orthorhombic K2Cu3S2I (Cmc21, No. 36), evaluated at temperature T = 300 K by ML-r2SCAN+rVV10 -> isotopically pure lattice thermal conductivity 0.71 W m-1 K-1
monoclinic Li3CuGa2Al2C8N16 (Pm, No. 6) by ML-r²SCAN -> ΔEf -0.39 eV atom⁻¹
hexagonal Ti (titanium) (P63/mmc, No. 194), aluminum dissolved at low concentration by ML-r²SCAN -> enthalpy of dissolution of the solute from its elemental form -1.01 eV
tetragonal CdBeTe2 (P-4m2, No. 115) by ML-r2SCAN+rVV10 -> isotopically pure average lattice thermal conductivity at 300 K (r2SCAN, BTE) 8.5 W m-1 K-1
triclinic Hf4Al3GaCo4S20 (P1, No. 1) by ML-r2SCAN+rVV10 and PBEsol+U -> ε(0) 14.9
InGaP (87.5% In)/InGaAs (31.25% In) heterojunction, strained to GaAs (110) by ML-HSE06 + spin-orbit coupling (remark: this method failed a lab check) -> ΔEv (first layer relative to the second layer) -0.44 eV
Mo(110)/O-terminated delafossite-type PtCoO2(01−11) stack by ML-r2SCAN+rVV10 (remark: this method failed a lab check) -> interfacial cleavage energy 3.73 J/m^2
Cmcm TiSi2(010) on R-3m B6As(01-12) by ML-r2SCAN+rVV10 with HSE06 band edges (remark: this method failed a lab check) -> n-type SBH 1.29 eV